Estimates, from a fitted model

# ML-estimated Debye temperature θ_D [K]; ML-estimated melting point [K]; ML-estimated volume modulus [GPa]
Cd$_{0.95}$Ag$_{0.05}$F$_2$ [Fm$\bar{3}$m], 320, 1300, 99
Bi2S, 160, 830, 45.6
LaSi2N2, 500, 1900, 115
LaCr$_2$As$_2$ [I4/mmm], 290, 1700, 76
LaCoBN, 430, 1900, 154
Ni$_{1.25}$As$_{0.8}$S$_{0.2}$, 320, 1300, 144
Tb$_2$O$_2$CLi$_2$ [P$\bar{3}$m1], 440, 1700, 103
Tb$_{0.4}$Tm$_{0.6}$Cu$_{1.25}$P$_2$, 350, 1500, 105
Sr$_3$La$_2$Ir$_3$S$_{14}$ [C2/m], 280, 1500, 69
TlSr$_{0.16}$Ba$_{0.84}$CuO$_4$, 300, 1300, 103
Cr$_{0.62}$Ru$_{0.38}$, 460, 1900, 234
Ba$_2$CaSnO$_6$, 410, 2200, 117
Co$_6$Ti$_6$Rh, 390, 1600, 170
Bi2Se, 160, 810, 45.6
NaSmGe [P4/nmm], 260, 1400, 46.8
H$_5$Ba$_2$O$_6$, 280, 760, 35.8
LiCe$_3$Pt$_4$, 180, 1700, 101
Zn$_8$As$_5$ [I$\bar{4}$3m], 270, 1200, 64
CaRhSb, 280, 1600, 88
Ga$_{0.04}$Ti$_{0.96}$ [P6$_3$/mmc], 400, 1700, 105
MnSTe, 260, 1100, 45.2
SiPd$_2$S, 250, 1200, 120
CaPtSb2, 220, 1400, 77
Pd$_2$TiC, 320, 1700, 190